Surrogate-model predictions

[ML-r2SCAN+rVV10] cubic ZnAl2O4(100)/rhombohedral LiCoO2(10-14): separation work = 2.13 J/m^2